Task: estimate the ML-r²SCAN+rVV10 result for Fd-3m C(111) on Amm2 BaTiO3(100) (remark: this method failed a lab check).
Answer: work of separation 3.0 J/m²

Task: estimate the ML-r²SCAN result for Sr3La on amorphous Al2O3 (remark: a learned potential made the glass).
Answer: unrelaxed work of separation 2.8 J/m²

Q: What does ML-r²SCAN+rVV10 give for Ba4PaSe2S (C2/m)?
A: The shear modulus is 16 GPa.

Q: What does ML-r²SCAN give for SrCu3Hf4O12 (Im-3)?
A: The electron effective mass is 8 electron masses.

Task: estimate the ML-r²SCAN result for Cu and Te on each other's sites in CuTeP2 (P21/m) (charge: 0).
Answer: energy to exchange two nearby atoms 1.6 eV

Q: What does ML-r²SCAN+rVV10 give for amorphous 88.9WO3–11.1Y2O3 (mol%) (remark: a learned potential made the glass)?
A: The Young's modulus is 41 GPa.

Q: What does ML-r²SCAN give for Zn8Se7O (F-43m) (evaluated at temperature T = 300 K)?
A: The isotopically pure lattice thermal conductivity is 9 W/(m K).

Q: What does ML-r²SCAN+rVV10 give for Rh(111) on SrVO3(110) (remark: this method failed a lab check)?
A: The work of separation is 1.4 J/m².

Task: estimate the ML-r²SCAN with HSE06's shift result for amorphous 48.6MgO–15.6Nb2O5–19.7SrO–16.2SiO2 (mol%) (remark: a learned potential made the glass; this method failed a lab check).
Answer: estimated Tauc gap 4.7 eV

Task: estimate the ML-r²SCAN+rVV10 result for the cubic ZnS(110)/VFeSb(110) interface (remark: this method failed a lab check).
Answer: work of separation 1.6 J/m²

Q: What does ML-r²SCAN+rVV10 give for the O_N + N_O antisite pair in CuH19C24N33O (P2_1/c) (charge: 0)?
A: The energy to exchange two nearby atoms is 0.1 eV.

Task: estimate the ML-r²SCAN+U result for CrGa3B2F20 (I4_1md).
Answer: formation energy -2.8 eV per atom

Q: What does ML-r²SCAN+rVV10 give for ZnSiB4S11 (P-1) (temperature: 300)?
A: The mean lattice thermal conductivity with one isotope of each element at 300 K by the Boltzmann equation in r2SCAN is 3.2 W/(m K).

Q: What does ML-r²SCAN give for SrMoO4 (R3)?
A: The hole mass is 9 m_e.

Task: estimate the ML-r²SCAN result for Fe79Si13W8 amorphous alloy (remark: a learned potential made the glass).
Answer: formation energy 0.1 eV/atom

Q: What does ML-r²SCAN+rVV10 give for AgMg(110) on SnO2(110) (remark: this method failed a lab check)?
A: The work of separation is 1.9 J/m².

Q: What does ML-HSE06 + spin-orbit coupling give for the junction between Zn0.125Mg0.875S0.25Te0.75 and Mg0.6875Zn0.3125Te, (110) orientation, at the in-plane lattice constant of CdSe (remark: this method failed a lab check)?
A: The electron barrier from the first layer into the second is 0.3 eV.

Q: What does ML-r²SCAN give for a neutral missing magnesium atom in Ba3MgSn2 (Cmc2_1) (in the magnesium-rich limit)?
A: The formation energy is 1.0 eV.

Task: estimate the ML-HSE result for KAlBr4 (Pnna).
Answer: estimated band gap 5.6 eV

Q: What does ML-r²SCAN+rVV10 give for the CsAuCl3(001)/TiPtGe(110) interface (remark: this method failed a lab check)?
A: The work of separation is 1.2 J/m².

Task: estimate the ML-r²SCAN result for the (114) surface of SmMgSn (I4/mmm).
Answer: surface energy 1.0 J/m²

Task: estimate the ML-r²SCAN+rVV10 result for amorphous W52Cu48 oxide (remark: a learned potential made the glass).
Answer: density 5.9 g/cm³

Q: What does ML-r²SCAN give for the interface between MgZn and amorphous ZrO2 (remark: a learned potential made the glass; this method failed a lab check)?
A: The effective work function is 3.5 eV.

Task: estimate the ML-r²SCAN result for Ag3TbSi3O8(OH)2 (Pnma).
Answer: electron effective mass 0.5 electron masses